Estimates, from a fitted model

Columns: ML-estimated band gap [electron volts]; ML-estimated formation enthalpy [eV/atom]; ML-estimated thermal conductivity k [W/(m K)]; ML-estimated low-frequency dielectric constant
LaBiAl2O6 3.84 -2.98 3.08 36.2
Br9Na3Sb2 2.70 -1.14 0.444 14.2
GdTmFeS4 1.24 -1.80 1.25 17.5
AlTl2AgF6 4.20 -2.50 0.72 14.9
Na1.5Tl0.5S5 2.14 -0.52 0.82 10.0
Li2.4As0.5Se0.6 [Fm-3m] 2.30 -1.12 2.98 11.4
Li2W2Se2O11 3.97 -1.78 1.77 14.8
Ba4LaO(CoO3)3 1.16 -2.44 1.68 19.6
KHo2AgSe4 1.87 -1.66 1.24 13.2
K2Mn4O9 1.29 -2.00 3.87 10.8
SiNb0.01C0.99 2.44 -0.35 222 10.3
V0.01Ag6P0.99S5Br 1.97 -0.26 0.245 11.6
Br0.8Cl0.2 [Cmce] 2.09 -0.10 0.85 4.47
CrAgHgS3 [Cc] 1.20 -0.48 0.52 16.9
SrCaV2CoO8 1.94 -2.66 2.22 10.7
Ga0.75Al1.25Os 0.51 -0.48 9.7 40.0